Estimated by a model fitted to DFT

ML-r²SCAN+rVV10 predicts that CuAu-I-type MnPt(101) covered by orthorhombic CrB(021) has an ideal work of separation (W_sep) of 4.77 J/m^2.
ML-r²SCAN+rVV10 predicts that I41md TaAs(103) on P6/mmm MgB2(10-11) has an ideal work of separation (W_sep) of 1.82 J/m^2.
ML-r²SCAN+rVV10 predicts that Fm-3m NbN(100) on P63/mmc MoTe2(0001) (remark: this method failed a lab check: work of separation) has an ideal work of separation (W_sep) of 0.86 J/m^2.
ML-r²SCAN+rVV10 gives tetragonal TaP(101) covered by α-V3S(110) an ideal work of separation (W_sep) of 3.13 J/m^2.